ML-r2SCAN meta-GGA predicts that NZn5Co6 in Cmmm, orthorhombic has a highest plasma frequency ωp in any direction of 3.4 eV.
ML-r2SCAN meta-GGA gives HfP7 in P2_12_12_1, orthorhombic a highest plasma frequency ωp in any direction of 2.6 eV.
ML-r2SCAN meta-GGA predicts that Mg16Mn9Zn4Mo3 in P-62m, hexagonal has a highest plasma frequency ωp in any direction of 2.7 eV.
ML-r2SCAN meta-GGA gives SmHoGa8Ni2 in Fdd2 a highest plasma frequency ωp in any direction of 4.9 eV.
ML-r2SCAN meta-GGA predicts that Sr3AgSn3 in C2/m, monoclinic has a highest plasma frequency ωp in any direction of 3.1 eV.
ML-r²SCAN+rVV10 predicts that SrY4Se5 in I4/mmm has a highest plasma frequency ωp in any direction of 5.3 eV.
ML-r2SCAN meta-GGA predicts that Ca2PtRh7Ga3 in P63/mcm has a highest plasma frequency ωp in any direction of 3.6 eV.
ML-r2SCAN meta-GGA predicts that Hf2La3 in R-3m, rhombohedral has a highest plasma frequency ωp in any direction of 3.6 eV.
ML-r2SCAN meta-GGA predicts that SrRhPtGa2 in P4/nmm, tetragonal has a highest plasma frequency ωp in any direction of 4.7 eV.
ML-r²SCAN+U predicts that NaNi2Sb4TeO2 in P-1, triclinic has a highest plasma frequency ωp in any direction of 2.7 eV.
ML-r2SCAN meta-GGA predicts that Y2CrIn4P2Rh3 in C2, monoclinic has a highest plasma frequency ωp in any direction of 2.8 eV.
ML-r2SCAN meta-GGA predicts that NiRhAu6 in P4/mmm, tetragonal has a highest plasma frequency ωp in any direction of 4.8 eV.
ML-r2SCAN meta-GGA predicts that ScMg3Mn12 in P4/mmm, tetragonal has a highest plasma frequency ωp in any direction of 2.8 eV.
ML-r2SCAN meta-GGA gives NiPdAl in P4/nmm a highest plasma frequency ωp in any direction of 5.6 eV.
ML-r2SCAN meta-GGA predicts that Ca3Li8Sn3 in C2/m has a highest plasma frequency ωp in any direction of 2.6 eV.
ML-r2SCAN meta-GGA gives Sr2CaCo12Cu6 in Pnma, orthorhombic a highest plasma frequency ωp in any direction of 3.6 eV.
ML-r2SCAN meta-GGA predicts that CaZnMg2Ir4 in R-3m, rhombohedral has a highest plasma frequency ωp in any direction of 5.6 eV.
ML-r²SCAN+U predicts that Bi2MgSbO8 in R-3m, rhombohedral has a highest plasma frequency ωp in any direction of 2.6 eV.
ML-r2SCAN meta-GGA gives Ti3Sb4Ge4 in Immm, orthorhombic a highest plasma frequency ωp in any direction of 3.3 eV.
ML-r2SCAN meta-GGA gives Al3Mo3Sn2Si in P-62m, hexagonal a highest plasma frequency ωp in any direction of 3.1 eV.
ML-r2SCAN meta-GGA predicts that Sc2Mg2MnIn6 in P4/mmm has a highest plasma frequency ωp in any direction of 4.1 eV.
ML-r2SCAN meta-GGA predicts that ZrPtSi in P-62m, hexagonal has a highest plasma frequency ωp in any direction of 1.8 eV.
ML-r2SCAN meta-GGA gives La2CuSb3 in P-4m2, tetragonal a highest plasma frequency ωp in any direction of 5.0 eV.
ML-r2SCAN meta-GGA gives Mg2Cd3Sb3W in I4/m, tetragonal a highest plasma frequency ωp in any direction of 2.7 eV.